a cubic BeS(111)B/rhombohedral BaTiF6(01-12) heterostructure, lattice match 2 was studied in ML-r²SCAN+rVV10 with HSE06 band edges, where its valence-band offset (BeS minus BaTiF6) equals 4.64 eV.
Within ML-r²SCAN+rVV10 with HSE06 band edges, a tetragonal Ba2OTe(001)/orthorhombic Ca2Si(001) heterostructure is found to have a valence-band offset (Ba2OTe minus Ca2Si) of -2.24 eV.